Output of a DFT surrogate for real and hypothetical materials (not simulated directly).

[ML-r²SCAN] elemental rhodium (No. 225), isolated Al solute atom: E_sol relative to the pure solute element = -2.01 eV